Estimates, from a fitted model

# ML-estimated elastic modulus [gigapascals]; ML-estimated formation enthalpy [eV/atom]; ML-estimated thermal conductivity [W/(m K)]; ML-estimated bulk modulus B [GPa]
Dy2CO5 = 150 -3.15 2.51 130
Ru$_{5}$Ge$_{4}$ = 210 -0.25 4.47 200
Zn$_{0.6}$Mn$_{0.4}$O = 120 -1.90 7.6 140
Al$_{0.6}$Fe$_{1.4}$ = 190 -0.21 31.6 140
HfTi2O7 = 240 -3.36 2.94 180
TaTiVPtC$_{4}$ = 340 -0.47 13.7 280
RbGePO5 (Pna21) = 120 -2.38 2.23 75
HfTiMoC$_{3}$ = 460 -0.76 16.1 270